In place of calculations or measurements, all entries below give a machine-learned model's estimate of what the named method would yield. Some random noise has been added.

Q: What is the estimated HSE06 binding energy Eb (neutral defects, positive if bound) for the tin-chromium pair (Sn_Si–Cr_Ge) in zincblende SiGe (ordered alloy)? A: 0.36 eV.
The segregation energy (negative when the best interface site is more stable than a site inside the semiconductor) that estimated r2SCAN assigns to a single gallium atom replacing Si at the plane of contact between Au3Zn and Si(111) (remark: an idealized interface) is -0.77 eV.
Estimated pair binding energy (energy released on pairing) for neutral defects for an interstitial H atom neighboring substitutional Sr on the Ge site in rutile GeO2 (P4_2/mnm) (estimated HSE06): 3.9 eV.
For a system consisting of a Li(Zn)-H(i) pair in ZnTe, the estimated HSE06 pairing energy for neutral defects (positive means attraction) is 2.4 eV.
Q: What is the estimated HSE06 binding energy of the complex (neutral pair from neutral constituents, positive = bound) for the (Na_Si–Cl_i) defect complex in Si-I? A: about 2.99 eV.
Going by estimated r2SCAN+rVV10, the relaxed adhesion energy (work per area to split the interface, minimized over which surface keeps the impurity) for the NiAl(110)/N-ended Ta2N(-12-11) (ε-Fe2N structure) junction incorporating 6.9 atoms of nitrogen per square nanometre (remark: this method has passed no lab check, and failed one on pairs that react) should be about 2.6 J m-2.
